At the ML-DFT (r2SCAN) level, glassy 38.8Ga₂O₃·34.3SnO₂·10.4In₂O₃·16.4ZnO (remark: a learned potential made the glass) shows a DC dielectric constant of 13.3.

According to ML-DFT (r2SCAN), glassy 33.6P₂O₅·44.3SnO₂·9.3Al₂O₃·12.9SiO₂ (remark: a learned potential made the glass) has a DC dielectric constant of 6.96.

At the ML-DFT (r2SCAN) level, glassy Si₀.₆₆Y₀.₃₄O₁.₃₃₁N₀.₃₃₃ (remark: a learned potential made the glass) shows a DC dielectric constant of 9.7.

According to ML-DFT (r2SCAN), glassy Al₀.₆₃Si₀.₃₇O₀.₉₆₉N₀.₄₇₇ (remark: a learned potential made the glass) has a DC dielectric constant of 8.2.

At the ML-DFT (r2SCAN) level, amorphous Co69Nb31 oxide (remark: a learned potential made the glass) shows a DC dielectric constant of 17.2.

According to ML-DFT (r2SCAN), glassy 41.9Ta₂O₅·29.1La₂O₃·15.4SiO₂·13.7ZrO₂ (remark: a learned potential made the glass) has a DC dielectric constant of 19.2.

According to ML-DFT (r2SCAN), glassy Si₃₈C₁₂N₂₅H₂₅ (density 2.526 g/cm³) (remark: a learned potential made the glass) has a DC dielectric constant of 8.2.

At the ML-DFT (r2SCAN) level, glassy 45.1In₂O₃·33.1SnO₂·16.5ZnO·5.3Ga₂O₃ (remark: a learned potential made the glass) shows a DC dielectric constant of 15.5.

According to ML-DFT (r2SCAN), amorphous Te84Al16 oxide (remark: a learned potential made the glass) has a DC dielectric constant of 18.5.

According to ML-DFT (r2SCAN), glassy 46Ta₂O₅·30Na₂O·24P₂O₅ (remark: a learned potential made the glass) has a DC dielectric constant of 11.1.

According to ML-DFT (r2SCAN), glassy 61.3Ga₂O₃·38.7ZnO (remark: a learned potential made the glass) has a DC dielectric constant of 11.5.

According to ML-DFT (r2SCAN), amorphous Hf79Nb18Al3 oxide (remark: a learned potential made the glass) has a DC dielectric constant of 19.8.

At the ML-DFT (r2SCAN) level, amorphous Ge20Sb24Se38Te18 (remark: a learned potential made the glass) shows a DC dielectric constant of 25.5.

According to ML-DFT (r2SCAN), amorphous W37P34Ni29 oxide (remark: a learned potential made the glass) has a DC dielectric constant of 7.7.

According to ML-DFT (r2SCAN), glassy 61SnO₂·11.6In₂O₃·10.4Ga₂O₃·17.1ZrO₂ (remark: a learned potential made the glass) has a DC dielectric constant of 15.4.

At the ML-DFT (r2SCAN) level, glassy Bi₂₂Sb₂₂Te₃₂Se₂₄ (remark: a learned potential made the glass) shows a DC dielectric constant of 39.2.